Surrogate-model predictions

polar orthorhombic HfO2, Lu substituting for Hf with Se on the O sublattice as its nearest neighbour
functional: estimated HSE06
remark: shallow levels aren't counted
transition level for -1/-2 relative to the VBM: 5.88 eV